Learned estimates of DFT results for possibly hypothetical materials (not first-principles results):

We ran ML-r2SCAN+rVV10 on a (123̄1)-oriented Ca₂Hg₂NF₅ surface (P6̄) and found that its ionization potential is 5.6 eV.
We ran ML-r2SCAN on a (010)-oriented KCuZrS₃ surface (Cmcm) and found that its ionization potential is 2.1 eV.
We ran ML-r2SCAN+rVV10 on a (111)-oriented Sc₂Si₂Ge₂B₈O₂₃ surface (C2/m) and found that its ionization potential is 7.4 eV.
We ran ML-r2SCAN on a (001)-oriented hafnia surface (Pbca) and found that its ionization potential is 7.6 eV.
When a (011̄8)-oriented ZnIn₄P₄Te surface (R3m) is calculated with ML-r2SCAN, the ionization potential is 5.3 eV.
When the (01-14) surface of LiGdTe2 (P3m1) is calculated with ML-r2SCAN+rVV10, the ionization potential is 5.3 eV.
We ran ML-r2SCAN on a (100)-oriented CdVS₃Cl surface (Pnma) and found that its ionization potential is 6.5 eV.
We ran ML-r2SCAN on a (21̄1̄1)-oriented Ba₅MnSnO₈ surface (P3) and found that its ionization potential is 2.4 eV.